Learned estimates of DFT results for real and hypothetical materials:

With ML-r²SCAN+rVV10, we obtain for Bi$_{9}$Fr$_{4}$Sb$_{3}$S$_{20}$ (Pnma, #62) a predicted least direct gap with spin-orbit coupling of 1.24 eV.
With ML-r²SCAN with spin–orbit coupling, we obtain for Ag2Mg3F8 (C2/m) a conduction spin splitting of 0.0 meV.
Calculations on substitutional Nb on the Mo site (NbMo) in yttrium molybdenum oxide (Y$_{2}$Mo$_{4}$O$_{15}$) (P2$_{1}$/c, #14) (in the growth that favours it most) with ML-r²SCAN with HSE06 band edges (remark: further charges may be stable) yield a formation energy with Fermi level at valence band top (charge +2) of 0.69 eV.
Calculations on the Rh-Ir-Ga-Au compound RhIrGaAu (F-43m, #216) with ML-r²SCAN yield a bulk over shear modulus of 4.36.
Calculations on Mg8ZrTi7O24 (R3) with ML-r²SCANh yield a predicted band gap with spin-orbit coupling of 4.81 eV.
Calculations on C$_{3}$Al$_{11}$ (Immm, #71) with ML-r²SCAN yield a reflectance (650 nm) of 55.3 %.
With ML-r²SCAN with HSE06 band edges, we obtain for Nb$_{4}$N$_{5}$ deposited on ZnSe(110) (remark: this method failed a lab check) a hole barrier of 1.36 eV.
With ML-r²SCAN+rVV10, we obtain for CdSiSbP (Cc, #9) (at 300 K) a lattice thermal conductivity in 100 nm grains of 2.86 W/(m K).